Estimates, from a fitted model

# ML-estimated linear thermal expansion coefficient [10⁻⁶/K]; ML-estimated heat conductivity [W/(cm K)]
calcium lanthanum bismuth oxide (Ca₄LaBi₃O₁₀), 12.0, 0.012
Ba₃Fe₂Ge₃O₁₂, 7.6, 0.029
BaTb0.07Ce0.7Nd0.2In0.03O2.85, 8.8, 0.018
BiSb, 12.2, 0.11
YAlAs2, 9.1, 0.044
BaSiAu, 13.2, 0.046
F, 44.1, 0.023
rubidium gold sulfide (Rb₃AuS₃), 33.6, 0.0065
manganese tungsten oxide (Mn₂W₃O₈), 6.4, 0.060
Sr₃FeBi₃O₉, 10.8, 0.014
Cu-Au compound CuAu₅, 15.0, 2.2
calcium yttrium gallium oxide (Ca₄YGa₃O₁₀), 7.5, 0.027
Cd-Mg compound Cd₀.₇₄Mg₀.₂₆, 27.6, 0.77
Fe0.1Co0.9HS2, 13.2, 0.043
Ga₂CdGeS₆ [R3, rhombohedral], 8.7, 0.015
cesium tantalum nitride (CsTa₄N₇), 7.2, 0.048